ML estimates for real and hypothetical materials (not simulated directly):

When Al in Ir at 500 K is calculated with ML-r²SCAN, the free energy of segregation to grain boundaries is -0.26 eV.